compound & symmetry & method & below-gap reflectance \\
\hline
orthorhombic CaGa$_{2}$O$_{4}$ & Imma & ML-DFT-HSE06 & 0.095 \\
rhombohedral K$_{2}$SrSi$_{2}$O$_{8}$ & R-3m & ML-DFT-r2SCAN & 0.0508 \\
K4SiS4 & P21/c & ML-DFT-HSE06 & 0.079 \\
orthorhombic FrPH$_{2}$ & Pmmn & ML-r2SCAN and r2SCAN+rVV10 & 0.083 \\
triclinic K$_{4}$Rb$_{6}$Na$_{5}$Tl$_{5}$Cl$_{30}$ & P-1 & ML-DFT-HSE06 & 0.0604 \\
tetragonal CuCa$_{4}$O$_{5}$ & I4/m & ML-DFT-HSE06 & 0.107 \\
CsRb2Bi & Fm-3m & ML-r2SCAN and r2SCAN+rVV10 & 0.207 \\
monoclinic CaGeMoO$_{6}$ & P2 & ML-DFT-HSE06 & 0.112 \\
rhombohedral BaZrF$_{6}$ & R-3 & ML-DFT-HSE06 & 0.0420 \\
monoclinic MnCo$_{2}$Ni$_{2}$PtO$_{12}$ & C2/m & ML-r2SCAN and r2SCAN+rVV10 & 0.300 \\
tetragonal Rb$_{3}$Y$_{5}$PO$_{15}$ & P4/nmm & ML-PBEsol+U & 0.093 \\
orthorhombic MnAlTeS & I2$_{1}$2$_{1}$2$_{1}$ & ML-DFT-HSE06 & 0.181 \\
tetragonal NaSr$_{2}$YF$_{8}$ & I-4m2 & ML-DFT-r2SCAN & 0.0363 \\
monoclinic In$_{2}$LuAlO$_{6}$ & P2$_{1}$/c & ML-DFT-HSE06 & 0.113 \\
RbNd2TaO6 & C2/m & ML-DFT-HSE06 & 0.095 \\
orthorhombic La$_{2}$HfO$_{5}$ & Cmcm & ML-DFT-HSE06 & 0.092 \\
orthorhombic Sr$_{2}$MnAs$_{2}$ & Cmc2$_{1}$ & ML-DFT-HSE06 & 0.222 \\
tetragonal Cu$_{2}$GaInTe$_{4}$ & I-4 & ML-r2SCAN and r2SCAN+rVV10 & 0.299 \\
ICl & Cmcm & ML-r2SCAN and r2SCAN+rVV10 & 0.173 \\
monoclinic Ca$_{5}$Hg$_{6}$PbO$_{13}$ & Cm & ML-DFT-HSE06 & 0.113 \\
orthorhombic CrCuPbO$_{6}$ & Pna2$_{1}$ & ML-r2SCAN and PBEsol+U & 0.232 \\
tetragonal Ca$_{3}$Ti$_{2}$GeO$_{9}$ & P4mm & ML-DFT-HSE06 & 0.122 \\
orthorhombic Mn$_{2}$VO$_{2}$(BO$_{3}$) & Pbam & ML-r2SCAN+U and HSE06 & 0.115 \\
monoclinic C$_{6}$H$_{12}$N$_{2}$S$_{4}$ & C2/m & ML-DFT-r2SCAN & 0.089 \\
monoclinic SrDyCuSe$_{3}$ & C2 & ML-DFT-HSE06 & 0.186 \\
BiAu3S6 & C2/m & ML-DFT-HSE06 & 0.290 \\
monoclinic As$_{2}$Te$_{2}$Si$_{9}$ & Cc & ML-DFT-r2SCAN & 0.312 \\
K2Ba2(CO3)3 & C2/c & ML-DFT-r2SCAN & 0.0547 \\
trigonal Ba$_{2}$CaO$_{3}$ & P-3m1 & ML-DFT-HSE06 & 0.098 \\
monoclinic In$_{5}$S$_{5}$Cl & P2$_{1}$/m & ML-DFT-r2SCAN & 0.207 \\
Ba2NaTi3Te12Au9 & I4/mmm & ML-DFT-r2SCAN & 0.303 \\
trigonal MnPtGeO$_{6}$ & P-31c & ML-r2SCAN+U and HSE06 & 0.224 \\